Machine-learning estimates, not calculations

{"compound": "Pt3Ge2 (001) grown on Pd (100)", "method": "ML-predicted r2SCAN+rVV10", "work of separation W_sep [J m⁻²]": 3.27}
{"compound": "PdCoO2 (0001) grown on Ca3PN (110)", "method": "ML-predicted r2SCAN+rVV10", "remark": "this method failed a lab check: work of separation", "work of separation W_sep [J m⁻²]": 3.01}